Machine-learning estimates, not calculations

interface between Al3Sc (111) and B-terminated TaB2 (0001) by surrogate r2SCAN+rVV10 (remark: this method has passed no lab check, and failed one on pairs that react) => work of separation 2.82 J/m²
P63/mcm Ti5Si3(10-10) on F-43m TbNiSb(110) by surrogate r2SCAN+rVV10 (remark: this method failed a lab check: work of separation) => work of separation 2.92 J/m²
Fm-3m NdTe(100) on P6/mmm NbB2(0001) by surrogate r2SCAN+rVV10 => work of separation 2.3 J/m²
Pbca HfO2(011) on Pnma NaMgF3(010) by surrogate r2SCAN+rVV10 => work of separation 1.28 J/m²
β-Co (111) deposited on trigonal Sb2Te (0001) by surrogate r2SCAN+rVV10 => work of separation 1.68 J/m²
cubic ZnSe (100) deposited on orthorhombic ZnSiN2 (010) by surrogate r2SCAN+rVV10 => work of separation 0.79 J/m²
Pm-3m YbHg(100) on P42/mnm MgSb2O6(001) by surrogate r2SCAN+rVV10 (remark: this method failed a lab check: work of separation) => work of separation 4.56 J/m²
Cmcm TaB(010) on Cmcm Nb2B3(010) by surrogate r2SCAN+rVV10 => work of separation 7.47 J/m²
C2/m MnPS3(001) on Fm-3m Cs2GeF6(111) by surrogate r2SCAN+rVV10 => work of separation 0.22 J/m²
I4/mcm Hf2Ge(211) on P-3m1 PdTe2(0001) by surrogate r2SCAN+rVV10 => work of separation 1.88 J/m²
D03-ordered Fe3Al (110) deposited on fcc Cu (110) by surrogate r2SCAN+rVV10 => work of separation 3.45 J/m²
tetragonal Hf3Si2 (100) deposited on orthorhombic Gd3NbO7 (111) by surrogate r2SCAN+rVV10 (remark: this method failed a lab check: work of separation) => work of separation 2.5 J/m²
CsCl-type TiTc (100) deposited on rhombohedral RbLaO2 (0001) by surrogate r2SCAN+rVV10 (remark: this method failed a lab check: work of separation) => work of separation 0.46 J/m²
CuPd(110) on TiB(101) (FeB structure) by surrogate r2SCAN+rVV10 (remark: this method has passed no lab check, and failed one on pairs that react) => work of separation 3.66 J/m²
P-6m2 WC(10-10) on Pmmn Cu3Sn(001) by surrogate r2SCAN+rVV10 => work of separation 2.25 J/m²
P-3m1 ZrTe2(0001) on P42/ncm AuBr(001) by surrogate r2SCAN+rVV10 (remark: this method failed a lab check: work of separation) => work of separation 0.2 J/m²
P4/mbm Hf3Si2(110) on R-3m PtCoO2(01-12) by surrogate r2SCAN+rVV10 => work of separation 4.12 J/m²
P63/m PrBr3(11-20) on I4/mmm Sr4As2O(101) by surrogate r2SCAN+rVV10 => work of separation 0.51 J/m²
interface between Nb (110) and B-terminated Mo2B (001) by surrogate r2SCAN+rVV10 (remark: this method has passed no lab check, and failed one on pairs that react) => work of separation 5.15 J/m²
wurtz-stannite Cu2MgSiSe4 (010) deposited on triclinic Bi4O7 (010) by surrogate r2SCAN+rVV10 => work of separation 0.34 J/m²
B2 NdCd (110) deposited on tetragonal LaCuOS (001) by surrogate r2SCAN+rVV10 (remark: this method failed a lab check: work of separation) => work of separation 2.16 J/m²
interface between Cu3Au (111) and ZrN (110) by surrogate r2SCAN+rVV10 (remark: this method has passed no lab check, and failed one on pairs that react) => work of separation 2.76 J/m²
delafossite PtCoO2 (0001) deposited on cubic TiRu (100) by surrogate r2SCAN+rVV10 => work of separation 6.93 J/m²
I-43d Y2C3(100) on Fm-3m PbS(100) by surrogate r2SCAN+rVV10 (remark: this method failed a lab check: work of separation) => work of separation 1.72 J/m²